Machine-learning estimates for possibly hypothetical materials:

ML-r2SCAN+rVV10 with HSE06 band edges gives the point defect P_Se in GaSe (gallium selenide) (space group No. 194) (remark: further charges may be stable) a (-/0) charge transition level above the VBM of 0.13 eV.

ML-DD-RSH-CAM predicts that the point defect Hᵢ in Mg₂B₂₄C (space group No. 118) (remark: further charges may be stable) has a (-/0) charge transition level above the VBM of 2.80 eV.

ML-r2SCAN with HSE06 band edges gives the point defect N_O in moskvinite KNa₂YSi₆O₁₅ (remark: further charges may be stable) a (-/0) charge transition level above the VBM of 2.91 eV.

ML-DD-RSH-CAM predicts that the point defect Li_Ca in Ca(SCN)₂ (space group No. 15) (remark: further charges may be stable) has a (-/0) charge transition level above the VBM of 1.21 eV.

ML-HSE06 hybrid DFT predicts that the point defect C_As in SiAs₂ (space group No. 55) (remark: further charges may be stable) has a (-/0) charge transition level above the VBM of 0.35 eV.

ML-DD-RSH-CAM gives W on Ta's site in LaTaO4 (space group P21/c) (remark: further charges may be stable) a (-/0) charge transition level above the VBM of 4.70 eV.

ML-HSE06 hybrid DFT predicts that the point defect V_P in PAs₂ (space group No. 55) (remark: further charges may be stable) has a (-/0) charge transition level above the VBM of 0.62 eV.

ML-HSE06 hybrid DFT predicts that the point defect Y_Mg in K₂Au₂MgTe₄ (potassium gold magnesium telluride) (space group No. 2) (remark: further charges may be stable) has a (-/0) charge transition level above the VBM of 1.02 eV.

ML-HSE06 hybrid DFT gives the point defect V_As in AgAsZnSnTe₄ (space group No. 82) (remark: further charges may be stable) a (-/0) charge transition level above the VBM of 0.03 eV.

ML-DD-RSH-CAM gives Nb on Si's site in SiS2 (space group I-42d) (remark: further charges may be stable) a (-/0) charge transition level above the VBM of 3.18 eV.

ML-HSE06 hybrid DFT predicts that the point defect Si_N in Ga₂WN₄ (gallium tungsten nitride) (space group No. 91) (remark: further charges may be stable) has a (-/0) charge transition level above the VBM of 1.38 eV.

ML-HSE06 hybrid DFT predicts that the point defect Li_Hf in Ag₄HfTe₄ (silver hafnium telluride) (space group No. 121) (remark: further charges may be stable) has a (-/0) charge transition level above the VBM of 0.35 eV.